According to ML-r2SCAN+rVV10, hexagonal hafnium(0001) deposited on cubic iron(111) (remark: this method failed a lab check) has a work of separation (WoS) of 4.35 J m-2.
At the ML-r2SCAN+rVV10 level, cubic Pd$_3$Sn(110) deposited on trigonal silicon nitride (10-10) (remark: this method failed a lab check) shows a work of separation (WoS) of 2.47 J m-2.
At the ML-r2SCAN+rVV10 level, cubic FeNi$_3$(111) deposited on defect chalcopyrite zinc indium selenide (100) (remark: this method failed a lab check) shows a work of separation (WoS) of 1.57 J m-2.
At the ML-r2SCAN+rVV10 level, Pm-3m LaZn(110) on P63/mcm Sc5Ge3(10-10) (remark: this method failed a lab check) shows a work of separation (WoS) of 2.26 J m-2.
At the ML-r2SCAN+rVV10 level, face-centered cubic aluminum(100) deposited on cubic platinum dioxide (110) (remark: this method failed a lab check) shows a work of separation (WoS) of 5.38 J m-2.
At the ML-r2SCAN+rVV10 level, orthorhombic YCuS$_2$(100) deposited on rhombohedral magnesium titanate (0001) (remark: this method failed a lab check) shows a work of separation (WoS) of 0.77 J m-2.
At the ML-r2SCAN+rVV10 level, rhombohedral strontium cyanamide (01-12) deposited on orthorhombic aluminum titanate (010) (remark: this method failed a lab check) shows a work of separation (WoS) of 0.90 J m-2.
At the ML-r2SCAN+rVV10 level, hexagonal vanadium diboride (10-12) deposited on palmierite-type barium orthovanadate (01-12) (remark: this method failed a lab check) shows a work of separation (WoS) of 1.45 J m-2.
At the ML-r2SCAN+rVV10 level, body-centered cubic sodium(110) deposited on silica(100) (I-42d) (remark: this method failed a lab check) shows a work of separation (WoS) of 2.15 J m-2.
According to ML-r2SCAN+rVV10, tetragonal cadmium silicon arsenide (110) deposited on monoclinic bismuth scandate (010) (remark: this method failed a lab check) has a work of separation (WoS) of 1.19 J m-2.
According to ML-r2SCAN+rVV10, L12 PaIr$_3$(110) deposited on trigonal platinum diselenide (0001) (remark: this method failed a lab check) has a work of separation (WoS) of 2.17 J m-2.
According to ML-r2SCAN+rVV10, body-centered cubic tantalum(100) deposited on spinel zinc rhodium oxide (100) (remark: this method failed a lab check) has a work of separation (WoS) of 6.34 J m-2.
At the ML-r2SCAN+rVV10 level, Fm-3m YSe(100) on P63mc AlN(10-10) (remark: this method failed a lab check) shows a work of separation (WoS) of 1.31 J m-2.
At the ML-r2SCAN+rVV10 level, Cmce LaOS(201) on P63mc CdS(10-10) (remark: this method failed a lab check) shows a work of separation (WoS) of 0.73 J m-2.
At the ML-r2SCAN+rVV10 level, Pnma TiSi(001) on Fm-3m KBr(100), fit 2 (remark: this method failed a lab check) shows a work of separation (WoS) of 0.43 J m-2.
At the ML-r2SCAN+rVV10 level, tetragonal Zr$_3$GeO$_8$(101) deposited on cubic zinc telluride (110) (remark: this method failed a lab check) shows a work of separation (WoS) of 0.66 J m-2.
At the ML-r2SCAN+rVV10 level, hexagonal YGa$_2$(0001) deposited on hexagonal ruthenium(10-10), fit 3 (remark: this method failed a lab check) shows a work of separation (WoS) of 4.23 J m-2.
According to ML-r2SCAN+rVV10, spinel magnesium scandium sulfide (100) deposited on cubic germanium(100) (remark: this method failed a lab check) has a work of separation (WoS) of 1.10 J m-2.
At the ML-r2SCAN+rVV10 level, P63/mmc NiAs(10-10) on Fm-3m RuC(100), fit 2 (remark: this method failed a lab check) shows a work of separation (WoS) of 2.03 J m-2.
According to ML-r2SCAN+rVV10, Chevrel-phase Mo$_3$Te$_4$(10-11) deposited on silica(100) (P4$_2$/mnm) (remark: this method failed a lab check) has a work of separation (WoS) of 0.28 J m-2.
At the ML-r2SCAN+rVV10 level, face-centered cubic platinum(111) deposited on half-Heusler TaRuSb(110) (remark: this method failed a lab check) shows a work of separation (WoS) of 4.36 J m-2.
At the ML-r2SCAN+rVV10 level, rhombohedral RbNdSe$_2$(0001) deposited on trigonal selenium(10-10) (remark: this method failed a lab check) shows a work of separation (WoS) of 0.29 J m-2.
According to ML-r2SCAN+rVV10, tetragonal yttrium disilicide (001) deposited on monoclinic indium germanate (110) (remark: this method failed a lab check) has a work of separation (WoS) of 1.38 J m-2.
At the ML-r2SCAN+rVV10 level, cubic titanium nitride (100) deposited on β-DyH$_2$(111) (remark: this method failed a lab check) shows a work of separation (WoS) of 1.45 J m-2.
According to ML-r2SCAN+rVV10, P63mc GaN(11-20) on Fm-3m PbS(100) (remark: this method failed a lab check) has a work of separation (WoS) of 1.12 J m-2.
According to ML-r2SCAN+rVV10, rhombohedral In$_5$Cl$_9$(10-11) deposited on trigonal hafnium disulfide (0001) (remark: this method failed a lab check) has a work of separation (WoS) of 0.16 J m-2.
At the ML-r2SCAN+rVV10 level, Pn-3m SiC2N4(110) on Fd-3m ZnRh2O4(100) (remark: this method failed a lab check) shows a work of separation (WoS) of 1.39 J m-2.
At the ML-r2SCAN+rVV10 level, cubic ruthenium monosilicide (110) deposited on fluorite-type PtIn$_2$(111) (remark: this method failed a lab check) shows a work of separation (WoS) of 2.21 J m-2.
At the ML-r2SCAN+rVV10 level, monoclinic HZO(102) [ferroelectric hafnia (210)] deposited on Co2Si-type dinickel germanide (100), fit 3 (remark: this method failed a lab check) shows a work of separation (WoS) of 1.68 J m-2.
According to ML-r2SCAN+rVV10, tetragonal NbPd$_3$(112) deposited on orthorhombic calcium orthostannate (010) (remark: this method failed a lab check) has a work of separation (WoS) of 2.61 J m-2.
At the ML-r2SCAN+rVV10 level, P-62m CaAgAs(0001) on R-3m SrNiF6(11-20) (remark: this method failed a lab check) shows a work of separation (WoS) of 2.54 J m-2.
At the ML-r2SCAN+rVV10 level, P-6m2 LiPd(0001) on Fm-3m YP(100) (remark: this method failed a lab check) shows a work of separation (WoS) of 1.97 J m-2.